Rough figures, taken from calculations and perturbed at random

Calculations on C on N's site in wurtzite GaN with approximate HSE06 yield a ε(+1/0) − E_V of -0.11 eV.
With approximate HSE06, we obtain for F on O's site next to F on O's site in theta-Al2O3 (C2/m) a transition level above valence band (+2/0) of 5.52 eV.
Calculations on a complex of a vacant sulfur site and a H_i interstitial in 2H-MoS2 (P63/mmc) with approximate HSE06 yield a binding energy (positive if they attract) (v_S(0) + H_i(+1) → v_S–H_i(+1)) of 1.74 eV.
Calculations on a complex of a missing nitrogen atom and a hydrogen atom at an interstitial site in 2H-AlN with approximate HSE06 yield a binding energy of the pair in charge state -2 of 1.01 eV.
Calculations on the 1NN complex of one In atom in place of a host Si atom with Au occupying one Si site in Si-I with approximate HSE06 yield a transition level above valence band (-1/-2) of 1.15 eV.
With approximate HSE06, we obtain for Sr substituting for La in rhombohedral LaAlO3 a transition level for +1/0 relative to the VBM of -0.15 eV.
With approximate HSE06, we obtain for the S_O-Sr_Hf complex in monoclinic HfO2 a E(0/-2) − E_VBM of 2.54 eV.
With approximate HSE06, we obtain for a complex of a Ti_Si substitution and an extra, interstitial N atom in 4H-SiC (P63mc) (remark: Ti_Si–N_i can rearrange into a lower defect; N_i can rearrange into a lower defect) a binding energy for all-neutral constituents of 1.12 eV.
Calculations on a F_i interstitial beside a P_Si substitution in alpha-quartz SiO2 (P3221) with approximate HSE06 (remark: P_Si–F_i(0) is lower with its parts further apart) yield a transition level above valence band (+1/0) of 0.81 eV.
Calculations on the O_P-V_P pair in zinc-blende InP (F-43m) with approximate HSE06 (remark: the host may rearrange around O_P–v_P(0)) yield a binding energy (positive if they attract) (O_P(+1) + v_P(-1) → O_P–v_P(0)) of 0.64 eV.
With approximate HSE06, we obtain for W replacing a Hf atom beside Mg at a Hf site in HfZrO4 (Pc) (an ordered alloy) a transition level above valence band (-2/-3) of 5.01 eV.
With approximate HSE06, we obtain for the first-neighbour pair formed by Ga substituting for As and a single As vacancy in zinc-blende GaAs (remark: Ga_As–v_As can rearrange into a lower defect; v_As can rearrange into a lower defect) a binding energy for Ga_As(0) + v_As(+1) → Ga_As–v_As(+1) of 0.61 eV.